Machine-learning estimates for real and hypothetical materials (not simulated directly).

We ran ML-r2SCAN on orthorhombic TiCuRhPt [No. 47] and found that its magnetisation μ0M is 0.025 T. We ran ML-r2SCAN on cubic zinc diselenide [No. 205] and found that its predicted dE_g/d ln V is 0.13 eV. When trigonal Zr2Pt2Ag [No. 164] is calculated with ML-r2SCAN, the smallest eigenvalue of the unscreened plasma frequency tensor is 3.79 eV. We ran ML-r2SCAN on tetragonal Sr4Hf9WO24 [No. 82] (300 K) and found that its ρc_v is 2.54 MJ/(m³ K).